Surrogate-model predictions

estimated r2SCAN+rVV10 predicts that IrGe4(0001) on a VTc(110) substrate has a work of separation (WoS) of 3.78 J/m^2.

estimated r2SCAN+rVV10 predicts that Sr(111) on V-ended V3Si(111) (A15 structure) (remark: this method has passed no lab check, and failed one on pairs that react) has an interfacial cleavage energy of 1.66 J/m^2.

estimated r2SCAN+rVV10 predicts that C2/m Nb2Se(001) on P63/mmc GaS(0001) (remark: this method failed a lab check: work of separation) has a work of separation (WoS) of 0.45 J/m^2.

estimated r2SCAN+rVV10 gives Al(001) on BeO(10−10) (wurtzite type) (remark: this method failed a lab check: a work of adhesion's change between two substrates) an interfacial cleavage energy of 0.41 J/m^2.